Estimated by a model fitted to DFT

La(001) on a LaAlO₃(112̄0) (rhombohedral perovskite structure) substrate was studied in surrogate r2SCAN+rVV10 (remark: this method failed a lab check: a work of adhesion's change between two substrates), where its reversible work per unit area to separate the interface into two free surfaces equals 1.43 J m-2.
the TiGe₂(010)/SnSe₂(0001) interface was studied in surrogate r2SCAN+rVV10 (remark: this method failed a lab check: work of separation), where its work per unit area to separate the interface into two free surfaces equals 1.2 J m-2.
Within surrogate r2SCAN+rVV10, P-3m1 Er2O2Se(0001) on Fm-3m CaO(100) is found to have a work per unit area to separate the interface into two free surfaces of 1.01 J m-2.
Within surrogate r2SCAN+rVV10, the NiS(022̄1)/SrGeTeO₆(112̄2) interface (remark: this method failed a lab check: work of separation) is found to have a work per unit area to separate the interface into two free surfaces of 0.68 J m-2.
the Nb₃Al₂C(100)/Cr₃Si(100) interface was studied in surrogate r2SCAN+rVV10, where its work per unit area to separate the interface into two free surfaces equals 4.52 J m-2.
Within surrogate r2SCAN+rVV10, the Ca₃Ti₂O₇(100)/MgSc₂S₄(100) interface is found to have a work per unit area to separate the interface into two free surfaces of 0.89 J m-2.
Pm-3m AuZn(100) on I4/mmm Sr4P2O(101) was studied in surrogate r2SCAN+rVV10 (remark: this method failed a lab check: work of separation), where its work per unit area to separate the interface into two free surfaces equals 1.59 J m-2.
Ccce AuSn4(001) on R-3m NaYS2(0001) was studied in surrogate r2SCAN+rVV10 (remark: this method failed a lab check: work of separation), where its work per unit area to separate the interface into two free surfaces equals 0.44 J m-2.
Within surrogate r2SCAN+rVV10, the Au(100)/NiGe(001) interface is found to have a work per unit area to separate the interface into two free surfaces of 2.38 J m-2.
the NbP(103)/SnTe(100) interface was studied in surrogate r2SCAN+rVV10 (remark: this method failed a lab check: work of separation), where its work per unit area to separate the interface into two free surfaces equals 0.88 J m-2.
Within surrogate r2SCAN+rVV10, Os(0001) on a Ta₂C(0001) (anti-CdI2 structure) substrate (remark: this method has passed no lab check, and failed one on pairs that react) is found to have a reversible work per unit area to separate the interface into two free surfaces of 6.26 J m-2.
Within surrogate r2SCAN+rVV10, the LuTaO₄(010)/LaSeF(0001) interface is found to have a work per unit area to separate the interface into two free surfaces of 0.78 J m-2.
Within surrogate r2SCAN+rVV10, the Mo₂GaC(101̄2)/VB(010) interface is found to have a work per unit area to separate the interface into two free surfaces of 5.3 J m-2.
Within surrogate r2SCAN+rVV10, the ScB₂(0001)/HfW₂(111) interface is found to have a work per unit area to separate the interface into two free surfaces of 8.57 J m-2.
Within surrogate r2SCAN+rVV10, the hexagonal La(0001)/NiGe(101) interface is found to have a work per unit area to separate the interface into two free surfaces of 3 J m-2.
the Nb(110)/Na₂HgO₂(001) interface was studied in surrogate r2SCAN+rVV10 (remark: this method failed a lab check: work of separation), where its work per unit area to separate the interface into two free surfaces equals 4.03 J m-2.
I4/mcm Pt3Ge(101) on Pnma LaGaO3(110) was studied in surrogate r2SCAN+rVV10 (remark: this method failed a lab check: work of separation), where its work per unit area to separate the interface into two free surfaces equals 1.24 J m-2.
Within surrogate r2SCAN+rVV10, the Hf₅Te₄(100)/RbAgO(110) interface (remark: this method failed a lab check: work of separation) is found to have a work per unit area to separate the interface into two free surfaces of 0.55 J m-2.
P-62m TaN(10-10) on I4/mmm Gd2BiO2(001) was studied in surrogate r2SCAN+rVV10, where its work per unit area to separate the interface into two free surfaces equals 3.23 J m-2.
the TaN(112̄0) [P6̄m2]/Si₂N₂O(010) interface was studied in surrogate r2SCAN+rVV10 (remark: this method failed a lab check: work of separation), where its work per unit area to separate the interface into two free surfaces equals 4.06 J m-2.
Within surrogate r2SCAN+rVV10, the CuAl(112̄)/ZrCoBi(110) interface (remark: this method failed a lab check: work of separation) is found to have a work per unit area to separate the interface into two free surfaces of 2.42 J m-2.
Within surrogate r2SCAN+rVV10, the GaAs(110)/Cu₂ZnGeSe₄(103) interface is found to have a work per unit area to separate the interface into two free surfaces of 0.67 J m-2.
Within surrogate r2SCAN+rVV10, the Pd₂Ge(101̄0)/ErAuSn(110) interface (remark: this method failed a lab check: work of separation) is found to have a work per unit area to separate the interface into two free surfaces of 2.69 J m-2.
Within surrogate r2SCAN+rVV10, the HfGe₂(010)/Ir₂Si(001) interface is found to have a work per unit area to separate the interface into two free surfaces of 3.57 J m-2.